Surrogate-model predictions

ML-predicted r²SCAN+rVV10 gives a film of Fm-3m Ir(110) on P-1 HfZrO4(001) [baddeleyite (001)] (remark: this method failed a lab check: work of separation) an ideal work of separation of 2.01 J m-2.

ML-predicted r²SCAN+rVV10 predicts that a film of P6/mmm LaZn5(10-10) on R-3c AlF3(11-20) (remark: this method failed a lab check: work of separation) has an ideal work of separation of 1.07 J m-2.

ML-predicted r²SCAN+rVV10 gives Pmmn RuB2(100) on Cmce Ga(111) an ideal work of separation of 2.47 J m-2.

ML-predicted r²SCAN+rVV10 predicts that Fm-3m Pd(111) on C2/m CoGe(001) has an ideal work of separation of 3.54 J m-2.

ML-predicted r²SCAN+rVV10 predicts that a film of Fm-3m Al(110) on P63/mmc GaS(0001) (remark: this method failed a lab check: work of separation) has an ideal work of separation of 0.31 J m-2.

ML-predicted r²SCAN+rVV10 gives a film of P6222 NbSi2(0001) on P63/mcm Sc5Si3(0001) an ideal work of separation of 3.09 J m-2.

ML-predicted r²SCAN+rVV10 gives a film of I4/mcm TiSb2(101) on P4/mmm CuAu(101) an ideal work of separation of 1.87 J m-2.

ML-predicted r²SCAN+rVV10 predicts that a film of P6222 TaGe2(10-11) on P63/mmc Er(10-10) has an ideal work of separation of 3.33 J m-2.

ML-predicted r²SCAN+rVV10 predicts that a film of P63/mmc Ta2GaC(0001) on Cmcm ZrTe5(021) has an ideal work of separation of 2.32 J m-2.

ML-predicted r²SCAN+rVV10 gives Pm-3m VTc(111) on P63/mmc Ru(0001) an ideal work of separation of 5.16 J m-2.

ML-predicted r²SCAN+rVV10 gives a film of P42/mnm IrO2(110) on P-62m Pd2Ge(10-10) an ideal work of separation of 2.14 J m-2.

ML-predicted r²SCAN+rVV10 gives a film of F-43m YPtSb(100) on Fm-3m SrTe(100) an ideal work of separation of 1.25 J m-2.

ML-predicted r²SCAN+rVV10 gives a film of I4/mcm Ta2B(101) on Fm-3m Au(100) an ideal work of separation of 3.93 J m-2.

ML-predicted r²SCAN+rVV10 gives a film of P4/mmm NbIr(101) on Cmcm ZrSi2(021) an ideal work of separation of 3.8 J m-2.

ML-predicted r²SCAN+rVV10 predicts that a film of I41/amd YSi2(103) on I4/mmm NbGa3(101) has an ideal work of separation of 2.39 J m-2.

ML-predicted r²SCAN+rVV10 gives P63/mmc Ti3SiC2(0001) on P-3m1 CaI2(0001) (remark: this method failed a lab check: work of separation) an ideal work of separation of 0.18 J m-2.

ML-predicted r²SCAN+rVV10 gives Pnma Cr3C(010) on P-3m1 Co2AlSi2(0001) an ideal work of separation of 5.46 J m-2.

ML-predicted r²SCAN+rVV10 gives a film of Ibam Ti6Ge5(011) on Fm-3m Pt(111) an ideal work of separation of 4.94 J m-2.

ML-predicted r²SCAN+rVV10 gives a film of C2/m TaSb2(001) on R-3 ZnTiO3(10-14) (remark: this method failed a lab check: work of separation) an ideal work of separation of 1.83 J m-2.

ML-predicted r²SCAN+rVV10 gives a film of Fd-3m Ge(100) on P-3m1 CaZn2P2(0001) an ideal work of separation of 0.95 J m-2.

ML-predicted r²SCAN+rVV10 gives a film of F-43m CdSe(100) on P63/mmc Na3As(0001) an ideal work of separation of 1 J m-2.

ML-predicted r²SCAN+rVV10 predicts that I4/mmm TaNi2(110) on Fm-3m CaTe(100) (remark: this method failed a lab check: work of separation) has an ideal work of separation of 1.22 J m-2.

ML-predicted r²SCAN+rVV10 predicts that a film of Imm2 Cu2GeTe3(101) on Fm-3m Li2Se(111) (remark: this method failed a lab check: work of separation) has an ideal work of separation of 0.5 J m-2.

ML-predicted r²SCAN+rVV10 gives a film of P-6m2 WN(10-10) on P21/m ZrSe3(101) (remark: this method failed a lab check: work of separation) an ideal work of separation of 0.47 J m-2.